crystal & symmetry & theory & interband contribution to ε_2 at 2 eV \\
\hline
Ba3Zn3In2 & Cmcm & ML-r2SCAN & 15.5 \\
tetragonal Rh3MgY2Ge4 & P-4m2 & ML-r2SCAN & 10.0 \\
tetragonal Ru2Re3WTa9 & I4mm & ML-r2SCAN & 30.4 \\
Y3Ag2Au4 & C2/m & ML-r2SCAN & 10.0 \\
hexagonal Bi3Zn2Ba9 & P6_3/mmc & ML-r2SCAN & 9.2 \\
hexagonal LaCo2Ni6 & P-62m & ML-r2SCAN & 23.9 \\
monoclinic Al2Mo6C & Cm & ML-r2SCAN & 27.0 \\
Mg4Ba2Ge & R-3m & ML-r2SCAN & 17.1 \\